Crystal & Symmetry & Case & Theory & Remark & Result \\
\hline
Ti5Ga2C3 & R-3m & (10-14) surface & ML-DFT (r2SCAN) & - & surface energy σ 2.31 J m-2 \\
largely disordered Al$_{3}$Pt–ZrO$_{2}$ interface & - & - & ML-DFT (r2SCAN) & a learned potential made the glass & work of adhesion W$_{ad}$ for rigid separation 2.54 J m-2 \\
β-Al1.5Ga0.5O3/β-Al1.25In0.25Ga0.5O3 on β-AlIn0.25Ga0.75O3(−201) & - & - & an ML model of a dielectric-dependent hybrid with spin–orbit coupling & this method failed a lab check & band offset VBM(β-Al$_{1.5}$Ga$_{0.5}$O$_{3}$) − VBM(β-Al$_{1.25}$In$_{0.25}$Ga$_{0.5}$O$_{3}$) -0.28 eV \\
scheelite ThGeO$_{4}$ & - & - & ML-G0W0 with spin-orbit coupling & - & estimated electronic band gap 6.77 eV \\
CrCa$_{3}$N$_{4}$ (100) & Pmn2$_{1}$, no. 31 & - & ML-DFT (r2SCAN) & - & surface energy σ 0.92 J m-2 \\
Mg$_{3}$Y–SiO$_{2}$ interface & - & - & ML-DFT (r2SCAN) & a learned potential made the glass & work of adhesion W$_{ad}$ for rigid separation 1.58 J m-2 \\
Cu$_{3}$Sc$_{5}$Rb$_{5}$Cl$_{26}$ & C2, no. 5 & - & ML-r²SCAN+rVV10 & - & isotopically pure average lattice thermal conductivity at room temperature (r2SCAN, BTE) 0.44 W/m·K \\
amorphous SiO2/HfO2 with an oxide layer of 75% B and 25% U & - & - & ML-DFT (r2SCAN) & a learned potential made the glass; this method failed a lab check; the HfO2 is largely crystalline & gate threshold voltage shift -0.265 V \\
Cr$_{7}$HoCa$_{8}$F$_{40}$ (01-3) & P-1, no. 2 & - & ML-r²SCAN+U & 4f levels left out & IP 6.45 eV \\
Hf6N & R-3 & - & ML-DFT (r2SCAN) & - & E$_{form}$ -0.58 eV per atom \\
C26H40P2 & P-1 & - & ML-r²SCAN+rVV10 & - & estimated electronic band gap 3.61 eV \\
AlLaAsP & R3m, no. 160 & - & ML-G0W0 with spin-orbit coupling & - & estimated electronic band gap 0.93 eV \\
Li2SrF4 & I-4 & - & ML-r²SCAN+rVV10 & - & estimated electronic band gap 7.71 eV \\
interface of β-Al$_{x}$In$_{1-x}$GaO$_{3}$ (x = 0.75) with β-AlGaO$_{3}$, strained to β-Al$_{0.5}$In$_{0.5}$GaO$_{3}$ (−201) & - & - & an ML model of a dielectric-dependent hybrid with spin–orbit coupling & this method failed a lab check & band offset CBM(β-AlGaO$_{3}$) − CBM(β-Al$_{0.75}$In$_{0.25}$GaO$_{3}$) 0.23 eV \\
Sn$_{2}$O$_{3}$ & R-3, no. 148 & C replacing O (C$_\text{O}$), in the growth environment that most promotes this defect & ML-r²SCAN+rVV10 with HSE06 band edges & further charges may be stable & defect formation enthalpy with the Fermi energy at midgap 3.75 eV \\
Ti2NbSn6 & Fddd & (001) surface & ML-RPBE & - & RPBE ΔE$_{ads}$(*H) -0.08 eV \\
RuAs$_{2}$(010) [Pnnm] with an YGa$_{2}$(11-20) [P6/mmm] overlayer, lattice match 2 & - & - & ML-r²SCAN+rVV10 & this method failed a lab check & separation work 2.01 J m-2 \\
amorphous Al52H41N7 at 1.900 g/cm³ & - & - & ML-r²SCAN+rVV10 & a learned potential made the glass & formation energy per atom -0.21 eV per atom \\
BiSr & Cmcm, no. 63 & one strontium and one bismuth atom with their lattice sites swapped, charge: 0 & ML-DFT (r2SCAN) & - & swap energy ΔE$_{swap}$ for two nearby atoms 3.39 eV \\
Ba4Sb3O10 & I4/mmm & - & ML-DFT (r2SCAN) & - & estimated electronic band gap 0.00 eV \\
amorphous Sc0.6Am0.4O1.5 on GaAs & - & - & ML-r²SCAN with hybrid band edges & a learned potential made the glass; this method failed a lab check & ΔE$_{c}$ (barrier for electrons) 1.83 eV \\
a-Al$_{0.45}$Zr$_{0.29}$Hf$_{0.26}$O$_{1.775}$ & - & - & ML-r²SCAN+rVV10 & a learned potential made the glass & mass density (ρ) 5.82 g cm⁻³ \\
interface of In$_{x}$Ga$_{1-x}$As (x = 0.9375) with In$_{0.4375}$Al$_{0.5625}$As$_{0.625}$P$_{0.375}$, strained to In$_{0.375}$Ga$_{0.625}$As (001) & - & - & ML-HSE06 with spin–orbit coupling & this method failed a lab check & band offset VBM(In$_{0.9375}$Ga$_{0.0625}$As) − VBM(In$_{0.4375}$Al$_{0.5625}$As$_{0.625}$P$_{0.375}$) 0.60 eV \\
F-43m InSb(110) on R3m InSe(0001) & - & - & ML-r²SCAN+rVV10 with HSE06 band edges & - & band offset VBM(InSb) − VBM(InSe) 1.06 eV \\